Estimates only: a machine-learned model predicted what each named method would give, and no value below is a calculation or measurement. Some random noise has been added.

The relaxed separation energy per unit area that ML-predicted r2SCAN+rVV10 assigns to Au(111) on YVO4(100) (zircon structure) with 1 ML of B trapped beneath the film (remark: this method failed a lab check: a work of adhesion's change between two substrates) is about 1.5 J/m².
Note that the ML-predicted r2SCAN+rVV10 work of separation (relaxed separated slabs minus the joined interface, per unit area, with the impurity on its preferred side) for the Y(0001)/Ta2C(01-11) (anti-CdI2 structure) junction incorporating Zr at 0.83 monolayer coverage (remark: this method has passed no lab check, and failed one on pairs that react) is about 2.5 J/m2.
In the case of a film of Au(001) on lithium metasilicate-type Li2SiO3(100) with O at an areal density of 13.1 nm^-2 at the interface (remark: this method failed a lab check: a work of adhesion's change between two substrates), the work of separation (relaxed separated slabs minus the joined interface, per unit area, with the impurity on its preferred side) from ML-predicted r2SCAN+rVV10 is 0.5 J/m2.
We report the ML-predicted r2SCAN relaxed interfacial work of separation for the W(110)/rock salt-type NbC(110) boundary decorated with 8.2e14 Mn atoms per square centimetre (remark: not checked against measurements) as about 5.1 J/m².
Entry for TaN(110) (rock salt structure) covered first with 13.5 S atoms per square nanometre and then with W(110) (remark: this method has passed no lab check, and failed one on pairs that react): ML-predicted r2SCAN+rVV10 relaxed work of separation (impurity left on the energetically preferred surface) = 3.1 J/m².
The ML-predicted r2SCAN+rVV10 number for the impurity-modified work of separation of Pd-ended PdCoO2(0001) (delafossite structure) coated with Pd(001), with B at 1.00 monolayer coverage at the boundary (remark: this method has passed no lab check, and failed one on pairs that react) is 5.0 J/m2.
Going by ML-predicted r2SCAN+rVV10, the relaxed work of separation (impurity left on the energetically preferred surface) for Ti2N(101) (anti-rutile structure) covered first with 8.8e14 O atoms per square centimetre and then with TiAl(101) (remark: this method has passed no lab check, and failed one on pairs that react) should be about 2.6 J/m².
Entry for Ru(0001) bonded to B-type pentoxide-type Nb2O5(111) with O at 4.0 atoms per nm² in between (remark: not checked against measurements): ML-predicted r2SCAN relaxed separation work (lower of the values for leaving the impurity on the film or on the substrate) = 0.50 J/m².
Within ML-predicted r2SCAN, the relaxed adhesion energy (work per area to split the interface, minimized over which surface keeps the impurity) for Ru(0001) in contact with rock salt-type MgO(001) across an interface containing C at a dose of 9.1e14 cm^-2 (remark: not checked against measurements) comes to about 0.7 J/m².
ML-predicted r2SCAN predicts the work of separation (relaxed separated slabs minus the joined interface, per unit area, with the impurity on its preferred side) for Cd(0001) on polar orthorhombic hafnia-type HfO2(110) with Cl at a dose of 1.3e15 cm^-2 trapped beneath the film (remark: not checked against measurements) to be 0.60 J/m2.
The ML-predicted r2SCAN+rVV10 data give the work of adhesion (energy per area to part the interface into relaxed surfaces, leaving the impurity where the energy is lower) for Bi(0001) in contact with Mo2C(111) (ζ-Fe2N structure) across an interface containing Ti at 2.7 atoms per nm² (remark: this method has passed no lab check, and failed one on pairs that react) as about 2.3 J/m².
The ML-predicted r2SCAN value of the relaxed work of separation for the interface between Ag(111) and rock salt-type TiN(110) containing B at 9.2 atoms per nm² (remark: not checked against measurements) is about 1.9 J/m².
